Estimates, from a fitted model

Columns: ML-estimated Young's modulus [GPa]; ML-estimated volume per atom [Å³]; ML-estimated thermal conductivity [W/(m K)]; ML-estimated highest phonon frequency [cm⁻¹]; ML-estimated Debye temperature [kelvin]
HfNbZrMnTaC₅, 407 11.39 14.1 720 575
cubic V₀.₁Cr₀.₉N₀.₉₇ [Fm3̄m, cubic], 422 8.56 11.1 592 754
cubic Ti₂Ba₂C₃N [Fm3̄m, cubic], 113 17.27 4.47 1197 333
AlZnCu₂, 125 13.07 121 294 333
Ho2Al4Hg2Ge2S15, 56 22.6 0.68 505 259
MnSi₀.₅₄C₀.₄₆, 257 10.55 12.2 701 606
tetragonal Zr₁.₄₈Ni₂Sn₁.₅₂ [P4₂/mnm, tetragonal], 185 17.02 11.6 266 354
Zr0.9Ti0.1C [Fm-3m], 402 12.95 28.5 577 714
TaC₀.₉₆₀₄As₀.₀₁₉₆, 495 11.05 45.3 610 587
Zr₃N, 175 18.01 13.3 519 338
Tb₀.₂₅Er₀.₇₅, 65 30.8 8.5 129 181
Sc₃AlC₂, 204 15.40 19.2 586 639
YMn6Sb1.98Ge4.02, 141 16.71 4.18 290 360
Al₅Ni₄Rh, 199 12.38 52 363 479
Mo₂AsIrO₈, 112 12.91 3.73 912 357
cubic GeZn₃N [Pm3̄m, cubic], 87 14.51 11.3 428 280